Surrogate-model predictions

{"formula": "monoclinic HfO2", "sg": "P21/c", "case": "Re on Hf's site next to a vacancy of Hf", "xc": "ML-estimated HSE06", "remark": "shallow levels aren't counted", "ε(3-/4-) − Ev [eV]": 4.71}
{"formula": "α-Al2O3", "sg": "R-3c", "case": "Be on Al's site next to a vacancy of Al", "xc": "ML-HSE06", "remark": "shallow levels aren't counted", "ε(2+/+) − Ev [eV]": 0.7}
{"formula": "wurtzite AlN", "case": "defect pair of Ba incorporated on the Al sublattice and a Cr interstitial defect", "xc": "surrogate HSE06", "remark": "shallow levels aren't counted", "ε(2+/+) − Ev [eV]": 1.26}
{"formula": "diamond cubic Si", "case": "defect pair of substitutional Au and substitutional Au", "xc": "ML-predicted HSE06", "remark": "shallow levels aren't counted", "ε(+/0) − Ev [eV]": 0.07}
{"formula": "bixbyite In₂O₃", "sg": "#206", "case": "defect pair of Ge incorporated on the In sublattice and P incorporated on the In sublattice", "xc": "estimated HSE06", "remark": "shallow levels aren't counted", "ε(3+/+) − Ev [eV]": 2.32}
{"formula": "ordered Hf₀.₅Zr₀.₅O₂", "sg": "#7", "case": "defect pair of Ga incorporated on the Hf sublattice and La incorporated on the Zr sublattice, ordered alloy", "xc": "ML-HSE06", "remark": "shallow levels aren't counted", "ε(0/2-) − Ev [eV]": 1.32}
{"formula": "monoclinic ZrO₂", "sg": "#14", "case": "defect pair of In incorporated on the Zr sublattice and a Co interstitial defect", "xc": "ML-HSE06", "remark": "shallow levels aren't counted", "ε(2+/+) − Ev [eV]": 1.43}
{"formula": "alpha-quartz SiO₂", "sg": "#154", "case": "defect pair of Ag incorporated on the Si sublattice and a Cu interstitial defect", "xc": "estimated HSE06", "remark": "shallow levels aren't counted", "ε(2-/4-) − Ev [eV]": 7.5}
{"formula": "MgO", "sg": "#225", "case": "defect pair of Cu incorporated on the Mg sublattice and Sc incorporated on the Mg sublattice", "xc": "ML-predicted HSE06", "remark": "shallow levels aren't counted", "acceptor ionization energy (0/-) [eV]": 6.53}
{"formula": "rutile SnO₂", "case": "defect pair of a vanadium interstitial defect and a vanadium interstitial defect", "xc": "estimated HSE06", "remark": "shallow levels aren't counted", "ε(4+/3+) − Ev [eV]": 1.42}
{"formula": "molybdenite (MoS₂)", "sg": "#194", "case": "defect pair of Si incorporated on the Mo sublattice and a Mo vacancy defect", "xc": "ML-predicted HSE06", "remark": "shallow levels aren't counted", "ε(-/2-) − Ev [eV]": 0.59}
{"formula": "α-GaN", "case": "defect pair of O incorporated on the N sublattice and a Cu interstitial defect", "xc": "ML-predicted HSE06", "remark": "shallow levels aren't counted", "ε(2+/0) − Ev [eV]": 2.37}